About these data: all values are estimated by a machine-learned model of the named method and are neither calculated nor measured. Some random noise has been added.

The entry for the Cd (0001)/B-terminated HfB2 (0001) boundary decorated with S at 11.8 atoms per nm² (remark: this method has passed no lab check, and failed one on pairs that react) records the ML-r2SCAN+rVV10 interfacial work of separation (both surfaces relaxed, impurity retained by the one that binds it more strongly) as 1.3 J/m².
The binding energy (positive if they attract) (between neutral defects) that ML-HSE06 assigns to substitutional tellurium on the sulfur site paired with an interstitial hydrogen atom in molybdenite (moly disulfide) (P6$_{3}$/mmc) is 0.4 eV.
What does ML-HSE06 give for the binding energy E_b (neutral defects, positive = bound) of the H-Nb pair (H_{Ge}–Nb_{i}) in diamond-cubic germanium (Fd-3m, no. 227)? 2.62 eV.
Within ML-HSE06, the complex binding energy (neutral pair from neutral constituents, isolated defects minus complex) for Pd in an interstitial position adjacent to a Li-for-Ga substitution (Pdᵢ–Li_Ga) in wurtzite gallium nitride (P6₃mc) comes to 4.8 eV.
The ML-r2SCAN work of separation (relaxed separated slabs minus the joined interface, per unit area, with the impurity on its preferred side) for a film of Rh (111) on Si-terminated La2SiO5 (010) with O at a coverage of 1/3 ML at the interface (remark: not checked against measurements) is 0.76 J/m².
Q: What is the ML-HSE06 binding energy of the complex (neutral pair from neutral constituents, energy cost of separating the pair) for an Al substitutional on Si paired with an In substitutional on Ge (Al<sub>Si</sub>–In<sub>Ge</sub>) in zinc-blende Si<sub>0.5</sub>Ge<sub>0.5</sub> (No. 216, ordered mixed crystal)? A: about 0.3 eV.
For a fluorine–iron defect pair (F_Si–Feᵢ) in Si (silicon), the ML-HSE06 Eb (positive = bound) for neutral defects is about 2.4 eV.
What does ML-r2SCAN give for the segregation energy (final minus initial energy as the dopant leaves the semiconductor interior for the best interface site) of As occupying one Si site in the interfacial region of La/Si (111) (remark: an idealized interface)? -0.4 eV.
Within ML-HSE06, the pairing energy (energy released on pairing) for neutral defects for the Mn_i–Al_Ga center in gallium antimonide (GaSb) comes to about 1.0 eV.
The predicted interface segregation energy (lowest-energy interface site minus semiconductor bulk site) for Au at an interstitial site at the Ge (001) face beneath a layer of ZrGe (FeB type) (remark: an idealized interface), using ML-r2SCAN, is about -2.5 eV.
Within the ML-r2SCAN approximation, the relaxed separation work for a layer of NiAl (110) on a substrate of CoSi2 (110) with Cl at 9.2 atoms per nm² sandwiched between them (remark: not checked against measurements) takes the value 0.08 J/m².
Note that the ML-r2SCAN work of adhesion (energy per area to part the interface into relaxed surfaces, leaving the impurity where the energy is lower) for an interface holding 7.1e14 H atoms per square centimetre between La (111) and TaC (110) (remark: not checked against measurements) is about 3.3 J/m².
Question: For a N–Zn defect pair (N_As–Zn_Al) in B3 AlAs, what is the Eb (isolated defects minus complex) for neutral pair from neutral constituents in ML-HSE06? Answer: about 0.11 eV.
For Na at an interstitial site at an interface site in the Rh2Si/Si (110) stack (remark: an idealized interface), the energy of segregation (dopant at the optimal interface site minus dopant in the semiconductor) expected from ML-r2SCAN is about -1.7 eV.
ML-r2SCAN | Pt3Sn (111) on InTaO4 (010) with 4.0 C atoms per square nanometre where the two meet (remark: not checked against measurements) | relaxed separation energy per unit area | about 0.8 J/m²
